Properties predicted by machine learning for real and hypothetical materials

Ag₂Pd₃S₈ (space group C2/m) was studied in ML-r2SCAN+rVV10, where its bulk modulus equals 67 GPa.